Surrogate-model predictions

According to estimated r²SCAN+rVV10, the MoGe2 (001)/Cr (100) interface has a work of interfacial separation of 3.85 J/m2. According to estimated r²SCAN+rVV10, the TmTl (110)/Pb (110) interface has a work of interfacial separation of 1.38 J/m2. According to estimated r²SCAN+rVV10, the SrSn (010)/Ni3P (101) interface has a work of interfacial separation of 1.97 J/m2. According to estimated r²SCAN+rVV10, Pm-3m ScAl3(100) on P4/mmm MnAl(001) has a work of interfacial separation of 4.14 J/m2. At the estimated r²SCAN+rVV10 level, Fm-3m Pt(100) on Pnma BaCu2Se2(100) (remark: this method failed a lab check: work of separation) shows a work of interfacial separation of 2.64 J/m2. At the estimated r²SCAN+rVV10 level, the Ta2N (11-2-1)/Cu2O (110) interface (remark: this method failed a lab check: work of separation) shows a work of interfacial separation of 3.01 J/m2. At the estimated r²SCAN+rVV10 level, the FeB (210)/AuBr (001) interface (remark: this method failed a lab check: work of separation) shows a work of interfacial separation of 0.41 J/m2. At the estimated r²SCAN+rVV10 level, the W5Si3 (110)/Nb4O5 (100) interface shows a work of interfacial separation of 3.76 J/m2.